{"compound": "RbNpO4", "space_group": "P2_1/c, monoclinic", "method": "ML-DFT (r2SCAN)", "E_g (r2SCAN, no SOC) [eV]": 1.50}
{"compound": "C10H6O2S2", "space_group": "P2_1/c, monoclinic", "method": "ML-DFT (r2SCAN)", "E_g (r2SCAN, no SOC) [eV]": 2.13}
{"compound": "AsPBr2N2F2", "space_group": "P1, triclinic", "method": "ML-DFT (r2SCAN)", "E_g (r2SCAN, no SOC) [eV]": 3.35}
{"compound": "Rb3Sn2PaTe6", "space_group": "C2/m, monoclinic", "method": "ML-DFT (r2SCAN)", "E_g (r2SCAN, no SOC) [eV]": 0.94}
{"compound": "Tl2Zn2W2Se11", "space_group": "Pnnm, orthorhombic", "method": "ML-DFT (r2SCAN)", "E_g (r2SCAN, no SOC) [eV]": 0.99}
{"compound": "GeGa4O7", "space_group": "Pmn21", "method": "ML-DFT (r2SCAN)", "E_g (r2SCAN, no SOC) [eV]": 3.24}
{"compound": "KCaCuF5", "space_group": "C2/c, monoclinic", "method": "ML-DFT (r2SCAN)", "E_g (r2SCAN, no SOC) [eV]": 1.81}
{"compound": "Ca7Ru4O15", "space_group": "Pc", "method": "ML-DFT (r2SCAN)", "E_g (r2SCAN, no SOC) [eV]": 0.38}
{"compound": "K4CdV5O15Br", "space_group": "P4, tetragonal", "method": "ML-DFT (r2SCAN)", "E_g (r2SCAN, no SOC) [eV]": 2.31}
{"compound": "PH4BeF3", "space_group": "P21/c", "method": "ML-DFT (r2SCAN)", "E_g (r2SCAN, no SOC) [eV]": 7.49}
{"compound": "BaSeO4", "space_group": "I4_1/a, tetragonal", "method": "ML-DFT (r2SCAN)", "E_g (r2SCAN, no SOC) [eV]": 4.81}
{"compound": "RbNa2P3O9", "space_group": "Pccn, orthorhombic", "method": "ML-DFT (r2SCAN)", "E_g (r2SCAN, no SOC) [eV]": 5.90}
{"compound": "CH5SeTeBr3", "space_group": "P1, triclinic", "method": "ML-DFT (r2SCAN)", "E_g (r2SCAN, no SOC) [eV]": 1.51}
{"compound": "RbSrVS4", "space_group": "P2_1/m, monoclinic", "method": "ML-DFT (r2SCAN)", "E_g (r2SCAN, no SOC) [eV]": 1.73}
{"compound": "La3NdSn4O14", "space_group": "R-3m", "method": "ML-DFT (r2SCAN)", "remark": "4f levels left out", "E_g (r2SCAN, no SOC) [eV]": 3.57}
{"compound": "Si22F12S4", "space_group": "C2/c, monoclinic", "method": "ML-DFT (r2SCAN)", "E_g (r2SCAN, no SOC) [eV]": 1.45}